Q: What does ML-HSE06 give for Pd on Sb's site in Nb2Ir2GaSb (I-42d) (remark: further charges may be stable)?
A: The transition level above valence band (+1/0) is 0.27 eV.

Q: What does ML-HSE06 give for a Br-for-Se substitution in Y3AsSe6 (Cmc21) (remark: further charges may be stable)?
A: The transition level above valence band (+1/0) is 1.37 eV.

Q: What does ML-HSE06 give for N on O's site in Sr3CaO4 (Cmmm) (remark: further charges may be stable)?
A: The transition level above valence band (+1/0) is 1.02 eV.

Task: estimate the ML-r²SCAN with HSE06 band edges result for a Nb-for-Zr substitution in ZrAg4O4 (P42/n) (remark: further charges may be stable).
Answer: transition level above valence band (+1/0) 1.87 eV